Calculated results with some random noise added

{"compound": "α-Al2O3", "system": "Zr on the Al site paired with a Al vacancy in charge state -2", "method": "approximate r2SCAN", "diffusion barrier (in all three dimensions) [eV]": 2.37}
{"compound": "HfSiO4", "space_group": "I41/amd", "system": "mobile interstitial Zn carrying total charge 0, zircon-type", "method": "approximate r2SCAN", "long-range migration barrier (along [0 0 1]) [eV]": 0.63}